ML-r2SCAN on a learned potential's paths predicts that Nb diffusing interstitially in NbZn13 (C2/m, No. 12) (path: the easiest) has an Em of 0.97 eV.
ML-r2SCAN on a learned potential's paths predicts that Na vacancy diffusion in Ba6Na2Pd3O10 (Fm-3m, No. 225) (ion charge: 1, path: the easiest) has an Em of 1.11 eV.